Surrogate-model predictions (not first-principles results).

[ML-r²SCAN] Ga6Ge5 [R-3c], Ga and Ge on each other's sites, charge: 0: energy cost of swapping two nearby atoms = 0.35 eV
[ML-r²SCAN] O6 Sc4 Sr1 [No. 63], Sr_Sc + Sc_Sr antisite pair, charge: 0: energy cost of swapping two nearby atoms = 2.00 eV
[ML-r²SCAN] Ca1 Na2 O12 Pa4 [No. 125], Na_Ca + Ca_Na antisite pair, charge: 0: energy cost of swapping two nearby atoms = 0.66 eV
[ML-r²SCAN] Ac5 Gd11 O24 [No. 5], Gd_Ac + Ac_Gd antisite pair, charge: 0: energy cost of swapping two nearby atoms = -0.10 eV